A fitted model's guesses for known or invented materials (not calculations)

compound; method; contact potential [eV]
Pm-3m TiTc(110) on R-3c Ti2O3(11-20); ML-r2SCAN+rVV10; 0.95